# Learned estimates of DFT results for real and hypothetical materials (not calculations)

When Pd2CuZn9 (P-1) is calculated with ML-DFT-r2SCAN, the root mean square (RMS) electron velocity on the Fermi surface is 10.1 ×10⁵ m/s.

We ran ML-DFT-r2SCAN on Sc2GaP (P2_1/c, no. 14) and found that its root mean square (RMS) electron velocity on the Fermi surface is 3.44 ×10⁵ m/s.

When Hf2CrGe2 (P4/mbm) is calculated with ML-DFT-r2SCAN, the root mean square (RMS) electron velocity on the Fermi surface is 3.20 ×10⁵ m/s.

When PdIrCuGa (P-31m, no. 162) is calculated with ML-DFT-r2SCAN, the root mean square (RMS) electron velocity on the Fermi surface is 6.38 ×10⁵ m/s.

When La5Ge2Te (I4/mcm) is calculated with ML-DFT-r2SCAN, the root mean square (RMS) electron velocity on the Fermi surface is 2.39 ×10⁵ m/s.

We ran ML-r²SCAN+rVV10 on La3AsNBr (P2_1/m, no. 11) and found that its root mean square (RMS) electron velocity on the Fermi surface is 2.76 ×10⁵ m/s.

We ran ML-DFT-r2SCAN on ZnNbCu (P63/mmc) and found that its root mean square (RMS) electron velocity on the Fermi surface is 4.57 ×10⁵ m/s.

We ran ML-DFT-r2SCAN on NiPt5Ge (P4/mmm, no. 123) and found that its root mean square (RMS) electron velocity on the Fermi surface is 4.14 ×10⁵ m/s.

We ran ML-DFT-r2SCAN on MnPtCu2 (I-4m2, no. 119) and found that its root mean square (RMS) electron velocity on the Fermi surface is 6.97 ×10⁵ m/s.

When Fe6Ni5Ga (Immm, no. 71) is calculated with ML-DFT-r2SCAN, the root mean square (RMS) electron velocity on the Fermi surface is 4.75 ×10⁵ m/s.

When Sc2GaSi2 (P4/mbm, no. 127) is calculated with ML-DFT-r2SCAN, the root mean square (RMS) electron velocity on the Fermi surface is 4.97 ×10⁵ m/s.

When MnZn7Ni24 (C2/m, no. 12) is calculated with ML-DFT-r2SCAN, the root mean square (RMS) electron velocity on the Fermi surface is 3.32 ×10⁵ m/s.

When CaCo4As2 (P4_2/mnm, no. 136) is calculated with ML-DFT-r2SCAN, the root mean square (RMS) electron velocity on the Fermi surface is 2.75 ×10⁵ m/s.

We ran ML-DFT-r2SCAN on Ho3Sc2S6 (C2/m) and found that its root mean square (RMS) electron velocity on the Fermi surface is 6.16 ×10⁵ m/s.

When ScRh6SiP3 (P-6, no. 174) is calculated with ML-DFT-r2SCAN, the root mean square (RMS) electron velocity on the Fermi surface is 2.50 ×10⁵ m/s.

When Sc8OW4Te3 (R-3m) is calculated with ML-DFT-r2SCAN, the root mean square (RMS) electron velocity on the Fermi surface is 2.57 ×10⁵ m/s.

We ran ML-DFT-r2SCAN on VPtPd2As2 (Pmc21) and found that its root mean square (RMS) electron velocity on the Fermi surface is 2.68 ×10⁵ m/s.

We ran ML-DFT-r2SCAN on Ge8CaAu4 (C2/m, no. 12) and found that its root mean square (RMS) electron velocity on the Fermi surface is 6.08 ×10⁵ m/s.

We ran ML-DFT-r2SCAN on Rh2PdGa8 (P-1, no. 2) and found that its root mean square (RMS) electron velocity on the Fermi surface is 6.29 ×10⁵ m/s.

When Y2Ag4Zn3In (P-4m2, no. 115) is calculated with ML-DFT-r2SCAN, the root mean square (RMS) electron velocity on the Fermi surface is 6.36 ×10⁵ m/s.

When BaCd2Sn8 (C2/m, no. 12) is calculated with ML-DFT-r2SCAN, the root mean square (RMS) electron velocity on the Fermi surface is 7.00 ×10⁵ m/s.

We ran ML-DFT-r2SCAN on Sm2Mg6Cu9Ge2 (P21/m) and found that its root mean square (RMS) electron velocity on the Fermi surface is 4.82 ×10⁵ m/s.

We ran ML-DFT-r2SCAN on Mg2ZrTe3 (P4/mmm, no. 123) and found that its root mean square (RMS) electron velocity on the Fermi surface is 4.80 ×10⁵ m/s.

When CaIn2AlS4 (I-42m) is calculated with ML-DFT-r2SCAN, the root mean square (RMS) electron velocity on the Fermi surface is 5.15 ×10⁵ m/s.

We ran ML-r²SCAN+rVV10 on Y3WTe2 (P-3m1, no. 164) and found that its root mean square (RMS) electron velocity on the Fermi surface is 3.82 ×10⁵ m/s.

When Ba3Cu6Si7Rh (Fm-3m, no. 225) is calculated with ML-DFT-r2SCAN, the root mean square (RMS) electron velocity on the Fermi surface is 4.78 ×10⁵ m/s.

When Y3Pd2 (P4/mbm, no. 127) is calculated with ML-DFT-r2SCAN, the root mean square (RMS) electron velocity on the Fermi surface is 2.48 ×10⁵ m/s.

We ran ML-DFT-r2SCAN on SrCo4B4 (P4_2/n, no. 86) and found that its root mean square (RMS) electron velocity on the Fermi surface is 2.27 ×10⁵ m/s.

When VNi3Sn2 (P4/mmm, no. 123) is calculated with ML-DFT-r2SCAN, the root mean square (RMS) electron velocity on the Fermi surface is 3.45 ×10⁵ m/s.

We ran ML-DFT-r2SCAN on CaMg4Ga2Rh6 (P-62m, no. 189) and found that its root mean square (RMS) electron velocity on the Fermi surface is 5.35 ×10⁵ m/s.

We ran ML-DFT-r2SCAN on Ba2Pt7ZnP3 (I-4m2, no. 119) and found that its root mean square (RMS) electron velocity on the Fermi surface is 3.40 ×10⁵ m/s.

We ran ML-DFT-r2SCAN on Sc2Ga3Al (Fmmm) and found that its root mean square (RMS) electron velocity on the Fermi surface is 5.91 ×10⁵ m/s.